# Approximate values from a learned model for known or invented materials (not simulated directly)

GeAsTe glass (atomic ratio Ge:As:Te = 12:28:60); ML-r²SCAN+D3 (remark: a learned potential made the glass); predicted electronic band gap ignoring tail states 1.0 eV
In in P4132, dilute V solute; ML-DFT (r2SCAN); ΔH_sol (elemental solute reference) 0.9 eV
CaRh2In9 in P6/mmm, hexagonal; ML-DFT (r2SCAN); ΔHf -0.3 eV per atom
LaGa0.5Sc0.5O3/SrZr0.25Ge0.75O3 heterojunction, strained to KTa0.5Nb0.5O3 (001); an ML model of a dielectric-dependent hybrid + spin-orbit coupling (remark: this method failed a lab check); valence-band offset (LaGa0.5Sc0.5O3 minus SrZr0.25Ge0.75O3) 0.0 eV
HfMn4Ge3O16 in P-31m, trigonal; ML-DFT (r2SCAN) (remark: without LO-TO splitting); highest Γ-point phonon frequency 805 cm^-1
KAgSO4 in P31c, trigonal; ML-DFT (r2SCAN); hole effective mass mh* 3 m0
SrPtSn3 in I4mm, tetragonal, (100) face; ML-RPBE; RPBE adsorption energy of H 0.1 eV
Zn12W11O44(SO4) in C2, monoclinic; ML-DFT (r2SCAN); shear modulus G 47 GPa